Machine-learning estimates, not calculations

At the ML-HSE06 level, Br on O's site next to Y on Al's site in α-Al2O3 shows a binding energy (attraction positive) for Br_O(+1) + Y_Al(+1) → Br_O–Y_Al(+2) of 0.46 eV. At the ML-HSE06 level, the Mn-on-Hf substitution as a nearest neighbour of Ti occupying one Hf site in HfZrO4 (space group Pc) (an ordered alloy) shows a binding energy (positive if they attract) (Mn_Hf(0) + Ti_Hf(0) → Mn_Hf–Ti_Hf(0)) of 0.12 eV. According to estimated HSE06, substitutional gold on the silicon sublattice paired with a cobalt interstitial in silicon has a binding energy (positive if they attract) (Au_Si(-1) + Co_i(0) → Au_Si–Co_i(-1)) of 1.36 eV. According to estimated HSE06, an interstitial Cl atom and the B-on-Si substitution on neighbouring sites in 3C-SiC has a reaction energy gain for B_Si(0) + Cl_i(+1) → B_Si–Cl_i(+1) of 1.74 eV.